Estimated by a model fitted to DFT

Within estimated r2SCAN, iron migration by the interstitial mechanism in GaN [P63mc] (wurtzite, charge 0) is found to have a rate-limiting migration barrier of 0.96 eV.
Within ML-HSE06, vacancy-mediated Si_Zr (V_Zr partner) in the -4 charge state in tetragonal ZrO2 is found to have an activation energy for migration of 3.23 eV.
Hf in interstitial configuration in the +1 charge state in YOF (rhombohedral) was studied in surrogate r2SCAN, where its energy barrier for diffusion (excluding formation) equals 1.78 eV.
Within ML-predicted HSE06, interstitial Cu diffusion in WS2 [P63/mmc] (bulk 2H, charge +2) is found to have a kinetic barrier to long-range diffusion of 0.66 eV.
Within surrogate r2SCAN, the +2 state of diffusing Sr interstitials in zinc-blende CdTe is found to have an activation energy for migration of 1.02 eV.
The +2 state of mobile interstitial Mo in zinc-blende GaP was studied in ML-predicted r2SCAN, where its migration energy equals 1.35 eV.
Within estimated HSE06, Se_N–V_N pair in the 0 charge state in AlN [P63mc] (wurtzite) is found to have an activation energy for migration of 5.2 eV.
Within ML-estimated r2SCAN, substitutional Cl on the P sublattice diffusing with a P vacancy [+3] in InP [F-43m] (zinc-blende) is found to have a migration barrier of 2.23 eV.
Interstitial vanadium diffusion in hexagonal SiC [P63mc, #186] (4H, net charge 0) was studied in ML-predicted r2SCAN, where its migration barrier equals 2.81 eV.
Within ML-predicted r2SCAN, vacancy-assisted Ti on Be sites (with V_Be), q = 0 in BeO (wurtzite) is found to have an energy barrier for diffusion (excluding formation) of 2.4 eV.
Within estimated HSE06, the interstitial I atom [+3] in CaF2 (fluorite-type) is found to have a rate-limiting migration barrier of 1.92 eV.
Within ML-predicted r2SCAN, substitutional As on the O sublattice diffusing with a O vacancy with charge +1 in rock-salt MgO is found to have a migration barrier of 3.06 eV.
Within ML-r2SCAN, Ge atom at an interstitial site with charge 0 in zinc-blende GaSb is found to have an energy barrier for diffusion (excluding formation) of 0.64 eV.
Interstitial Cr atoms with charge +2 in In0.5Ga0.5As, with In and Ga in alternate (001) planes (the real alloy is mostly random) was studied in estimated r2SCAN, where its migration barrier equals 0.58 eV.
Within surrogate r2SCAN, mobile interstitial N with charge +3 in HfO2 (polar orthorhombic) is found to have a migration energy of 0.89 eV.
Mn interstitial in charge state +2 in ZnSe [F-43m] (zinc-blende) was studied in estimated r2SCAN, where its migration barrier equals 0.58 eV.
Within estimated HSE06, Sr in interstitial configuration in the +2 charge state in bixbyite Y2O3 is found to have a rate-limiting migration barrier of 1.74 eV.
The 0 state of Se on interstitial sites in C [Fd-3m] (diamond-cubic) was studied in estimated HSE06, where its migration enthalpy equals 5.25 eV.
The Y_Zn-V_Zn pair, q = -1 in ZnO [P63mc] (wurtzite) was studied in estimated r2SCAN, where its migration barrier equals 1.42 eV.
The Ti interstitial with charge 0 in germanium was studied in surrogate r2SCAN, where its migration enthalpy equals 1.2 eV.
Within ML-r2SCAN, the +2 state of Ag_int in GeO2 (α-quartz) is found to have a migration barrier of 0.23 eV.
Si on N moving with a neighbouring V_N in TaN [P-6m2] (WC-type) was studied in estimated r2SCAN, where its activation energy for migration equals 5.35 eV.
Within estimated HSE06, Cd_Ga bound to a nearest-neighbour Ga vacancy, q = -3 in Ga2O3 (β-phase) is found to have a migration energy of 2.09 eV.
Interstitially diffusing W in the +4 charge state in Sc2O3 (bixbyite) was studied in ML-HSE06, where its rate-limiting migration barrier equals 2.41 eV.
Within estimated r2SCAN, Ta on Si moving with a neighbouring V_Si, q = -2 in Si (diamond-cubic) is found to have a migration energy of 1.92 eV.
S_int, q = -2 in ZnTe (zinc-blende) was studied in ML-HSE06, where its long-range migration barrier equals 1.33 eV.
Cd_Ti with a neighbouring V_Ti in TiSi2 (C54) was studied in ML-estimated r2SCAN, where its migration barrier equals 4.12 eV.
Within ML-estimated r2SCAN, vacancy-mediated N_As (V_As partner) with charge -2 in zinc-blende AlAs is found to have a migration energy of 2.58 eV.
Within surrogate HSE06, the S interstitial in charge state -2 in SiGe (ordered zinc-blende) is found to have an activation energy for migration of 1.27 eV.
Migration of interstitial Fe in LiTaO3 [R3c] (rhombohedral, charge 0) was studied in estimated HSE06, where its long-range migration barrier equals 0.84 eV.
The interstitial F atom in charge state -1 in TiO2 (anatase) was studied in ML-predicted r2SCAN, where its migration barrier equals 0.49 eV.
Within ML-r2SCAN, As atom at an interstitial site carrying total charge +3 in HfZrO4 (ordered ferroelectric) is found to have a migration barrier of 1.98 eV.